ML-r2SCAN and r2SCAN+rVV10 gives As4 Ca3 P2 Sr3 [P-62m] a static dielectric constant ε_0 of 11.8.
ML-r2SCANh predicts that zinc tantalate [R3] has a static dielectric constant ε_0 of 53.9.
ML-r2SCAN and HSE06 predicts that As4 Cu3 O24 P2 Ra6 [P-1] has a static dielectric constant ε_0 of 9.5.
ML-r²SCAN predicts that Cu1 La1 Nb1 O6 Zn1 [P1] has a static dielectric constant ε_0 of 31.1.
ML-r²SCAN predicts that As3 Gd1 O12 Sb3 Sc1 [P-1] has a static dielectric constant ε_0 of 11.2.
ML-r2SCAN and r2SCAN+rVV10 predicts that the barium tin phosphide Ba2SnP2 [P2_1/c] has a static dielectric constant ε_0 of 17.5.
ML-r²SCAN predicts that B3 Be1 O6 Rb1 [Pna2_1] has a static dielectric constant ε_0 of 4.94.
ML-r²SCAN predicts that the gallium hafnium oxide Ga2HfO5 [Cmcm] has a static dielectric constant ε_0 of 19.8.
ML-r2SCAN+rVV10 and PBEsol+U gives the thallium lead lanthanum selenide TlPb2LaSe4 [P2/m] a static dielectric constant ε_0 of 60.9.
ML-r2SCANh gives the aluminum indium gallium sulfide Al2In3GaS9 [P-1] a static dielectric constant ε_0 of 9.6.
ML-r2SCAN+rVV10 predicts that As1 Co1 In3 S4 [P1] has a static dielectric constant ε_0 of 10.5.
ML-r2SCAN+U and HSE06 predicts that FrKMgH2F2 [I4/mmm] has a static dielectric constant ε_0 of 7.7.
ML-r²SCAN gives O6 Si1 Sn1 Zr1 [Imma] a static dielectric constant ε_0 of 16.8.
ML-r²SCAN gives As2 O8 Sr1 Zn2 [P2_1/c] a static dielectric constant ε_0 of 7.4.
ML-r2SCAN and r2SCAN+rVV10 gives Ca3 Se2 Te1 [P-3m1] a static dielectric constant ε_0 of 11.0.
ML-r²SCAN gives the calcium tin oxide Ca2Sn3O8 [P6_3mc] a static dielectric constant ε_0 of 9.2.
ML-r²SCAN predicts that the barium tin oxide BaSnO5 [R-3c] has a static dielectric constant ε_0 of 10.0.
ML-r2SCAN+U+rVV10 and HSE06 gives C1 Co1 F7 Mo2 O3 [Pnma] a static dielectric constant ε_0 of 5.42.
ML-r²SCAN predicts that Nb2 O9 Te2 [Cc] has a static dielectric constant ε_0 of 38.5.
ML-r2SCAN+U, with HSE06's ε∞ predicts that the scandium gallium chromium oxide Sc2GaCrO6 [R3] has a static dielectric constant ε_0 of 15.4.
ML-r2SCAN and r2SCAN+rVV10 predicts that Si5H12C5O3 [P-1] has a static dielectric constant ε_0 of 3.72.
ML-r²SCAN gives Al2 H3 P3 Se9 [P6_3/m] a static dielectric constant ε_0 of 6.38.
ML-r2SCAN+U and HSE06 predicts that the manganese aluminum nickel hydride Mn3Al4Ni2H27 [C2] has a static dielectric constant ε_0 of 10.0.
ML-r²SCAN predicts that LaSc(AlO3)2 [R-3] has a static dielectric constant ε_0 of 20.2.